Machine-learning estimates, not calculations

Task: estimate the surrogate r2SCAN result for Pd atom at an interstitial site with charge +2 in α-quartz SiO2.
Answer: migration enthalpy 0.54 eV

Q: What does ML-HSE06 give for Ru interstitial, q = +3 in monoclinic HfO2?
A: The kinetic barrier to long-range diffusion is 3.42 eV.

Q: What does ML-predicted HSE06 give for a single Zr atom replacing Sc and C occupying one O site side by side in bixbyite Sc2O3?
A: The pair binding energy (C_O(+1) + Zr_Sc(+1) → C_O–Zr_Sc(+2)) is 0.02 eV.

Q: What does ML-estimated HSE06 give for Bi on Ge's site next to a vacancy of Si in zinc-blende SiGe in F-43m (an ordered alloy)?
A: The binding energy associated with Bi_Ge(+1) + v_Si(-3) → Bi_Ge–v_Si(-2) is 1.85 eV.